Predictions of a model fitted to DFT (not simulated directly)

When 1L-SnS on a W (111) electrode is calculated with ML-r²SCAN+rVV10, the energy per unit area to separate the interface into unrelaxed slabs is 4.13 J/m^2.